At the ML-r2SCAN meta-GGA level, the (10-12) face of thorium ruthenium oxide (ThRu2O6) (space group P-31m, #162) (from the bulk band edges) shows an ionization energy of 5.01 eV.